Machine-learning estimates.

1. tellurium(10-10)/CZTS(001) junction: ML-r2SCAN+rVV10 with HSE06 band edges conduction offset (film less substrate) -0.50 eV
2. Mn2Se3GaB4 (Pmmm): ML-DFT-r2SCAN magnetisation 0.000 T
3. Cs₃TlInSe₃S (P1): ML-r2SCAN+rVV10 shifted to the HSE06 gap onset of direct absorption at 1 per μm 1.85 eV
4. BaSrGe₂N₄ (P2/c): ML-DD-r2SCANH with spin-orbit coupling excess of the least direct gap over the band gap by DD-r2SCANH 0.018 eV
5. Ge₃Ir₂Te₃ (R-3): ML-DFT-r2SCAN electron polaron binding 8 meV
6. AlO₂ (P6₃mc): ML-r2SCAN+U+rVV10 and r2SCAN+U largest longitudinal d 1.8 pC/N
7. BaSr₄S₅ (Immm): ML-r2SCAN+rVV10 predicted least direct gap with spin-orbit coupling 2.79 eV
8. La₄TiVCu₆W (P-42m): ML-DFT-r2SCAN permittivity at 633 nm (ε2) 17.9
9. CoO2 (R-3m): ML-r2SCAN+U+rVV10 electron mass (along c) 6.5 m_e
10. Na₆ZrAg₄S₇ (Pnma): ML-r2SCAN shifted to the HSE06 gap efficiency of an ideal solar cell 0.5 μm thick by direct absorption 5.0 %
11. BiMnZrO₅(110) (C2/c), from the bulk band edges: ML-r2SCAN+U electron affinity 3.85 eV
12. TaTiRhZn (F-43m): ML-DFT-r2SCAN reflectance (550 nm) 50.0 %
13. TaCu₂In (P4/mmm): ML-DFT-r2SCAN interband ε2 (3 eV) 14.9
14. Sc5CO4 (R-3m): ML-DFT-r2SCAN transverse sound speed 5.26 km/s
15. amorphous Ti23Ga13Sb4Se60: ML-r2SCAN+rVV10 (remark: a learned potential made the glass) mean coordination 4.0
16. RbTl₃In₂Ni₂Cl₁₀F₂ (P1): ML-DFT-r2SCAN magnetisation 0.007 T